At the ML-r2SCAN level, monoclinic Ag₂Mn₂GeS₆ (C2/m, monoclinic) shows an ε(0) of 18.4.
At the ML-r2SCAN and r2SCAN+rVV10 level, orthorhombic Rb₃TaSe₄ (Pnma, orthorhombic) shows an ε(0) of 7.0.
According to ML-r2SCANh, monoclinic ZnCa₄O₅ (C2/m, monoclinic) has an ε(0) of 24.2.
According to ML-r2SCAN and HSE06, Sr2GdMg2GaO7 (P2/c) has an ε(0) of 15.6.
At the ML-r2SCAN level, orthorhombic Mg₂Cd₅Se₇ (Pmmm, orthorhombic) shows an ε(0) of 10.2.
At the ML-r2SCAN and HSE06 level, LiYScReO6 (P-1) shows an ε(0) of 23.7.
According to ML-r2SCAN, monoclinic Rb₂Hg₃I₈ (Cm, monoclinic) has an ε(0) of 9.9.
At the ML-r2SCAN level, rhombohedral K₄ZnF₆ (R3̄c, rhombohedral) shows an ε(0) of 6.38.
According to ML-r2SCANh, orthorhombic ErGaO₃ (Pnma, orthorhombic) has an ε(0) of 18.2.
At the ML-r2SCAN+U level, rhombohedral TlNi₂GeVO₇ (R3̄, rhombohedral) shows an ε(0) of 11.8.
At the ML-r2SCAN level, Sc4GaCo3Te4N4 (P41) shows an ε(0) of 26.8.
According to ML-r2SCAN+U and HSE06, monoclinic V₂Si₂NiSO₁₂ (C2/c, monoclinic) has an ε(0) of 7.0.
According to ML-r2SCAN, monoclinic Dy₃SbSe₃ (C2/m, monoclinic) has an ε(0) of 21.5.
At the ML-r2SCAN+U and HSE06 level, orthorhombic CsBiWO₆ (Imma, orthorhombic) shows an ε(0) of 30.5.
At the ML-r2SCAN level, tetragonal ZnBeGe₂N₄ (I4̄2m, tetragonal) shows an ε(0) of 9.8.
At the ML-r2SCAN level, rhombohedral PrBi(BO₃)₂ (R3̄, rhombohedral) shows an ε(0) of 23.1.